{"compound": "DyHO", "space_group": "F-43m", "method": "ML-r²SCAN", "hole mass [m_e]": 1.46}
{"compound": "Ca3As2", "space_group": "P-3m1", "method": "ML-r²SCAN", "remark": "without LO-TO splitting", "highest zone-center phonon [cm⁻¹]": 224}
{"compound": "GaTiTaO6", "space_group": "P-42_1m", "method": "ML-HSE", "formation energy [eV per atom]": -2.74}
{"compound": "amorphous Si15.5Sn14.1Zn5.6O64.8", "method": "ML-r²SCAN", "remark": "a learned potential made the glass", "static dielectric constant": 8.8}